ML-DFT-r2SCAN predicts that Sc9MgZr2 in P4/mmm has a formation energy from the elements of 0.05 eV atom⁻¹.